Properties predicted by machine learning for materials that may not exist (not simulated directly)

| formula | symmetry | theory | work function φ [eV] |
|---|---|---|---|
| HoTe₃(001) surface | Cmcm | ML-r2SCAN+D4 | 5.13 |